Machine-learning estimates, not calculations

[estimated HSE] 4H-SiC, pair made of In incorporated on the Si sublattice and vanadium incorporated on the C sublattice (remark: shallow levels aren't counted): charge-state transition level (2+/+) under the CBM = 2.93 eV